Estimates, from a fitted model

Columns: ML-estimated work function [electron-volts]; ML-estimated bulk modulus [GPa]
GeP2S6, 5.30, 14.3
BaTl3Cl5, 4.18, 21.6
Tb0.33La0.67RhIn5, 3.98, 75
Co0.92Cu0.08Si2, 4.91, 178
H6SnCNF3, 4.92, 15.5
TiGe, 4.20, 135
Ta2GeTe4, 4.47, 50
Ga2W, 4.48, 160